{"compound": "K₃CeV₂O₈ (potassium cerium vanadium oxide)", "space_group": "P3̄m1", "method": "ML-r²SCAN+U shifted to the HSE06 gap", "refractive index for 589 nm light polarised parallel to the c-axis": 1.9}
{"compound": "K3V3O6(BO3)2", "space_group": "P21/c", "system": "(011) surface", "method": "ML-r2SCAN", "predicted surface electronic gap [eV]": 2.2}
{"compound": "ZnMnSi₄O₁₀", "space_group": "P4/ncc", "method": "ML-r²SCAN+U shifted to the HSE06 gap", "refractive index perpendicular to the c axis at 589 nm": 1.6}
{"compound": "Hg₀.₃₁₂₅Mg₀.₆₈₇₅Se₀.₁₈₇₅Te₀.₈₁₂₅–magnesium telluride heterointerface, (001) orientation, at the in-plane lattice constant of CdTe", "method": "ML-HSE06+SOC", "predicted band gap of MgTe [eV]": 3.0}